Estimates, from a fitted model

# ML-estimated highest optical phonon frequency [cm-1]; ML-estimated polycrystalline shear modulus [GPa]; ML-estimated Young's modulus [GPa]
AlSe | 440 18 45.1
ordered Na0.5Li0.5C | 2000 16 38.2
RbAgN2 | 1500 12 30.7
Na2Co(WO4)2 | 920 40 101
KIF4 (potassium tetrafluoroiodate) | 530 9 22.2
TiBi2 | 210 36 95
CaSi2P2O10 | 1200 64 154
P2MoO6 | 1200 31 78
Co3Mn2O8 | 690 76 197
CrSCl (chromium sulfide chloride) | 390 20 48.7
Dy2Re2Si2B | 600 80 205
Ga4Sm2O9 (Pbam, No. 55) | 770 79 206
Mg0.044Hf0.0418Zr0.0022B0.912N | 1500 100 238
InP0.47Sb0.53 | 310 27 68
KFeSe2O8 | 950 21 53
NdV3O9 | 980 27 72
K2Nd2Sm2Ti3O13 | 790 68 171
Zr0.9C0.1O2 (P21/c, No. 14) | 1000 79 208
Te4Sc2Zn | 250 21 55
CdCl (cadmium monochloride) (F-43m, No. 216) | 210 9 23.0
Ta3Al2P | 520 110 284
Y2Zr0.25Ti0.75S5 | 410 43 107
LiAsF5.7H0.3 | 1100 13 31.5
K3NbSe4 | 310 7.1 18.2
Ba3S2F3.2I0.8 | 470 20 49.7
CrMoRhTe4 | 290 26 66
Mg0.47Zn0.53O | 600 56 147
AgLa(OsO4)2 | 820 43 117
EuGe2Ir | 250 39 103
Cs6GeWO8 | 820 13 35.4
BaHoF6 | 500 28 72
RbAlBr4 | 390 4.8 12.2